Q: What does ML-r2SCAN meta-GGA give for paired Mn-on-Fe and Fe-on-Mn antisites in MnFe2 (Pnma) (charge: 0)?
A: The antisite pair formation energy (nearby sites) is -0.07 eV.

Task: estimate the ML-HSE06 hybrid DFT result for Ca4Sm3Tl3Te14Se2 (P4/nbm) (remark: 4f levels left out).
Answer: estimated E_gap 0.03 eV

Task: estimate the ML-r2SCAN meta-GGA result for Y2ZnO4 (Pnma).
Answer: ε∞ 3.69

Q: What does ML-r2SCAN+D3 give for amorphous Ga23Ge12Si11Se54 (remark: a learned potential made the glass)?
A: The estimated band gap (tail states excluded) is 1.89 eV.

Task: estimate the ML-HSE06+D3 result for SrIn2SiTeS5 (P31).
Answer: estimated E_gap 2.66 eV

Task: estimate the ML-r2SCAN meta-GGA result for Sc11Os4 (Fm-3m).
Answer: bulk elastic modulus 107 GPa

Q: What does ML-r2SCAN+rVV10 give for Rb6La4H3I3O8 (P21/m)?
A: The shear modulus μ is 14.2 GPa.

Task: estimate the ML-r2SCAN and r2SCAN+rVV10 result for TiO(CO3) (Fdd2).
Answer: static dielectric constant ε0 15.2

Q: What does ML-r2SCAN+D4 give for ZnMoTeO6 (P21212)?
A: The static dielectric constant ε0 is 16.9.

Task: estimate the ML-r2SCAN meta-GGA result for Ho2Sb4O9 (P-1).
Answer: effective mass (holes) 2.36 m₀

Task: estimate the ML-r2SCAN meta-GGA result for the (100) surface of Li5BiO (Pna21).
Answer: E_surf 0.53 J/m²

Task: estimate the ML-r2SCAN meta-GGA result for paired Pd-on-Au and Au-on-Pd antisites in Ni2Pd3Au (P4mm) (charge: 0).
Answer: antisite pair formation energy (nearby sites) 0.05 eV

Task: estimate the ML-r2SCAN+rVV10 with HSE06 band edges result for single-layer MoSe2 in contact with PdBi2 (remark: this method failed a lab check).
Answer: n-SBH 0.39 eV

Task: estimate the ML-r2SCAN meta-GGA result for Na2CdSe2 (Ibam).
Answer: electronic dielectric permittivity εel (r2SCAN meta-GGA) 4.75

Q: What does ML-r2SCAN+rVV10 with HSE06 band edges give for Pm-3m NiAl (110) on top of F-43m AlP (110) (remark: this method failed a lab check)?
A: The n-SBH is 0.52 eV.

Task: estimate the ML-r2SCAN meta-GGA result for HoSc3Fe16B16 (C2/m).
Answer: bulk elastic modulus 196 GPa